ML estimates for materials that may not exist (not first-principles results):

Au$_6$YGe in Pmm2 / ML-r2SCAN / intraband plasma frequency: 4.58 eV